Estimates, from a fitted model

Columns: ML-estimated energy gap [electron-volts]; ML-estimated formation enthalpy [eV/atom]; ML-estimated thermal conductivity [W/(m K)]; ML-estimated Knoop hardness [GPa]; ML-estimated bulk modulus K [gigapascals]
Mg$_2$Ge$_{0.12}$Si$_{0.88}$ = 0.79 -0.24 4.52 5.3 55
Ga7Ag3S12 = 2.88 -0.78 1.44 3.05 54
FeTe1.88Se0.12 = 0.33 -0.20 2.56 3.11 90
Ba$_4$O$_{13}$Sb$_6$ = 3.07 -2.2 1.75 2.60 32.5
Li$_2$Mn$_{0.97}$Ru$_{0.03}$O$_3$ = 1.73 -2.1 3.57 6.1 112
Ca8Re2Mo3O24 = 2.97 -2.6 1.94 4.51 75
TlSbO2 = 2.27 -1.2 2.03 1.43 26.8
Cs3Bi1.76Sb0.24Br9 = 2.54 -1.4 0.233 0.56 12.7
MnSn(BiO$_3$)$_2$ = 1.84 -1.6 1.90 4.83 104
CoGeSb = 0.27 -0.16 9.1 6.7 114
Pbca K2InO2Cl = 3.65 -1.9 1.97 1.64 36.7
Ca(SiP)$_3$ = 1.40 -0.52 5.5 6.7 57
ScAg$_{0.1}$Cu$_{0.9}$O$_2$ = 3.79 -2.6 5.1 6.0 145
Na$_3$NbS$_{3.8}$O$_{0.2}$ = 2.89 -1.3 1.04 1.40 25.0
ZnNi$_2$F$_6$ = 6.54 -2.4 5.2 3.11 112
CeLiSe$_2$ = 2.06 -2.0 1.77 2.11 47.6